Surrogate-model predictions

At the ML-r2SCAN+rVV10 level, the α-Ta (110)/rhombohedral HgIn (11-20) interface shows an interfacial work of separation of 2.5 J/m^2.
At the ML-r2SCAN+rVV10 level, the tetragonal FePt (100)/grossite CaAl₄O₇ (100) interface (remark: this method failed a lab check: work of separation) shows an interfacial work of separation of 1.2 J/m^2.
According to ML-r2SCAN+rVV10, Fm-3m ThN(100) on R-3m PtCoO2(01-12) has an interfacial work of separation of 3.2 J/m^2.
According to ML-r2SCAN+rVV10, the hexagonal Ti₂InN (0001)/trigonal MgO₂H₂ (0001) interface (remark: this method failed a lab check: work of separation) has an interfacial work of separation of 0.5 J/m^2.
At the ML-r2SCAN+rVV10 level, the rhombohedral RbTmS₂ (10-14)/tetragonal RbN₃ (112) interface shows an interfacial work of separation of 0.4 J/m^2.
At the ML-r2SCAN+rVV10 level, the cubic Cs₂PtCl₆ (110)/hexagonal BaAgSb (10-10) interface shows an interfacial work of separation of 0.9 J/m^2.
According to ML-r2SCAN+rVV10, Pnnm OsP2(101) on Fdd2 Ba3P4(110) has an interfacial work of separation of 1.3 J/m^2.
According to ML-r2SCAN+rVV10, C2/m CuAl(001) on I4/mcm SrS2(001) (remark: this method failed a lab check: work of separation) has an interfacial work of separation of 2 J/m^2.